Estimates, from a fitted model

Columns: ML-estimated Debye θ [K]; ML-estimated enthalpy of formation [eV/atom]; ML-estimated indentation hardness [HV]; ML-estimated bulk modulus K [GPa]; ML-estimated thermal conductivity k [W m⁻¹ K⁻¹]
SrSb7, 172 -0.27 150 34.4 5.6
TlOCl, 169 -0.86 122 41.9 2.13
Mn1.91Sn2.09, 290 -0.09 337 62 8.8
Er3Ti16Ru9, 345 -0.44 615 155 15.8
Ce4W2O11, 367 -3.26 792 134 2.90
Te2Pd3, 213 -0.40 248 106 20.8
SrCoSi3, 439 -0.44 681 90 21.0
DyCdNi4, 322 -0.35 552 137 26.8